According to ML-r2SCAN, MnAl4Ga3Ru3 in P2 has a Drude plasma energy ħΩ_p of 1.9 eV.
According to ML-r2SCAN+rVV10, As6Ge9Hf5Se80 glass (remark: a learned potential made the glass) has a mass density ρm of 4.4 g/cm^3.
According to ML-PBEsol, a Ca2Tl6P5(107) slab in I4/mmm has an E_vac − EF of 4.0 eV.
At the ML-r2SCAN+rVV10 level, W0.73Lu0.14Nb0.13O2.725 glass (remark: a learned potential made the glass) shows a mass density ρm of 5.5 g/cm^3.